Estimates, from a fitted model

For each compound: ML-estimated Debye temperature [K]; ML-estimated modulus of rigidity [GPa]; ML-estimated room-temperature thermal conductivity [W/m·K]; ML-estimated average volume per atom [Å³ per atom]; ML-estimated enthalpy of formation from the elements [eV/atom]
TbFeRu₃, 280 65 12 16.00 -0.14
Zr₃Cl₁₁, 180 7.7 1.9 27.6 -2.1
Mo₃As, 400 103 14 15.26 -0.19
LaFeSi₃ (I4mm, No. 107), 440 69 17 17.16 -0.57
TlSi (P4/mmm, No. 123), 150 17.0 21 23.9 0.22
YCoSi (P4₂/mmc, No. 131), 400 63 8 17.26 -0.75
Mg13Pr, 360 23.0 34 24.4 -0.04
LiIrO3, 430 66 7.6 9.90 -1.3